Estimated by a model fitted to DFT

{"compound": "LaPb3 (100)/Tl (0001)", "method": "ML-predicted r²SCAN+rVV10", "work of separation W_sep [J/m2]": 1.11}
{"compound": "P-3m1 PtTe2(0001) on R-3 BaSnF6(11-20)", "method": "ML-predicted r²SCAN+rVV10", "remark": "this method failed a lab check: work of separation", "work of separation W_sep [J/m2]": 0.24}
{"compound": "VNi3 (101)/CuAu (110)", "method": "ML-predicted r²SCAN+rVV10", "work of separation W_sep [J/m2]": 3.94}
{"compound": "InGaN2 (010) [wurtzite (10-10)]/rhombohedral CuAlO2 (11-20)", "method": "ML-predicted r²SCAN+rVV10", "work of separation W_sep [J/m2]": 1.42}
{"compound": "P63/mmc BaAgSb(10-10) on Pnma SnSe(100)", "method": "ML-predicted r²SCAN+rVV10", "work of separation W_sep [J/m2]": 0.73}
{"compound": "P6/mmm YGa2(0001) on Fm-3m Yb(110)", "method": "ML-predicted r²SCAN+rVV10", "work of separation W_sep [J/m2]": 2.07}
{"compound": "Tl2PtCl6 (111)/Ba3Nb2O8 (0001)", "method": "ML-predicted r²SCAN+rVV10", "work of separation W_sep [J/m2]": 0.4}
{"compound": "Pnma Ni2Si(100) on I4/mcm Fe2B(001)", "method": "ML-predicted r²SCAN+rVV10", "work of separation W_sep [J/m2]": 4.41}
{"compound": "YGe (001)/V (111)", "method": "ML-predicted r²SCAN+rVV10", "work of separation W_sep [J/m2]": 2.93}
{"compound": "Fe (100)/Ge2As2Te5 (0001)", "method": "ML-predicted r²SCAN+rVV10", "remark": "this method failed a lab check: work of separation", "work of separation W_sep [J/m2]": 2.08}
{"compound": "Ca (100)/SrTl (110)", "method": "ML-predicted r²SCAN+rVV10", "work of separation W_sep [J/m2]": 1.13}
{"compound": "NbIr (110)/hexagonal ZnS (10-10) [4H polytype]", "method": "ML-predicted r²SCAN+rVV10", "remark": "this method failed a lab check: work of separation", "work of separation W_sep [J/m2]": 1.98}
{"compound": "Nb2AlC (0001)/LaInO3 (100)", "method": "ML-predicted r²SCAN+rVV10", "remark": "this method failed a lab check: work of separation", "work of separation W_sep [J/m2]": 3.33}
{"compound": "K (100)/HfN (100)", "method": "ML-predicted r²SCAN+rVV10", "work of separation W_sep [J/m2]": 0.41}
{"compound": "Cr (111)/NbPd3 (101)", "method": "ML-predicted r²SCAN+rVV10", "work of separation W_sep [J/m2]": 4.8}
{"compound": "TiB2 (10-11)/SrP (10-10)", "method": "ML-predicted r²SCAN+rVV10", "remark": "this method failed a lab check: work of separation", "work of separation W_sep [J/m2]": 2.11}
{"compound": "Tl (0001)/K-terminated cubic perovskite-structured KMgF3 (001) stack", "method": "ML-predicted r²SCAN+rVV10", "remark": "this method failed a lab check: a work of adhesion's change between two substrates", "work of separation W_sep [J/m2]": 0.25}
{"compound": "TaB2 (10-11)/RbCaF3 (100)", "method": "ML-predicted r²SCAN+rVV10", "remark": "this method failed a lab check: work of separation", "work of separation W_sep [J/m2]": 0.96}
{"compound": "TiN (100)/Co2B (101)", "method": "ML-predicted r²SCAN+rVV10", "work of separation W_sep [J/m2]": 2.43}
{"compound": "NiO (100)/InSe (0001) (P6_3/mmc)", "method": "ML-predicted r²SCAN+rVV10", "work of separation W_sep [J/m2]": 0.55}
{"compound": "Ti5Si3 (10-10)/ScB2 (11-20)", "method": "ML-predicted r²SCAN+rVV10", "work of separation W_sep [J/m2]": 3.86}
{"compound": "Pt (100)/LaCuOSe (101)", "method": "ML-predicted r²SCAN+rVV10", "remark": "this method failed a lab check: work of separation", "work of separation W_sep [J/m2]": 1.95}
{"compound": "Ba2TiO4 (010)/tetragonal BaTiO3 (100)", "method": "ML-predicted r²SCAN+rVV10", "work of separation W_sep [J/m2]": 1.24}
{"compound": "Zr (0001)/SrH2 (011)", "method": "ML-predicted r²SCAN+rVV10", "remark": "this method failed a lab check: work of separation", "work of separation W_sep [J/m2]": 1.81}
{"compound": "Im-3m Ir3Ge7(110) on P213 PdGa(110)", "method": "ML-predicted r²SCAN+rVV10", "work of separation W_sep [J/m2]": 2.53}
{"compound": "fcc Co (111)/BaSi2O5 (100)", "method": "ML-predicted r²SCAN+rVV10", "remark": "this method failed a lab check: work of separation", "work of separation W_sep [J/m2]": 0.32}
{"compound": "Cs (100)/CuAl2 (211)", "method": "ML-predicted r²SCAN+rVV10", "work of separation W_sep [J/m2]": 0.96}
{"compound": "P63/mmc Ta2AlC(0001) on P63/mmc MnTe(0001)", "method": "ML-predicted r²SCAN+rVV10", "remark": "this method failed a lab check: work of separation", "work of separation W_sep [J/m2]": 2.21}
{"compound": "Pm-3m YAg(110) on I4/m Nb4N5(100)", "method": "ML-predicted r²SCAN+rVV10", "work of separation W_sep [J/m2]": 2.71}
{"compound": "NiAl (110)/RbSmSe2 (10-14)", "method": "ML-predicted r²SCAN+rVV10", "remark": "this method failed a lab check: work of separation", "work of separation W_sep [J/m2]": 0.67}
{"compound": "Li2Se (110)/Lu2WO6 (001)", "method": "ML-predicted r²SCAN+rVV10", "work of separation W_sep [J/m2]": 1.01}
{"compound": "TiW (110) [bcc (110)]/InAs (100)", "method": "ML-predicted r²SCAN+rVV10", "remark": "this method failed a lab check: work of separation", "work of separation W_sep [J/m2]": 2.75}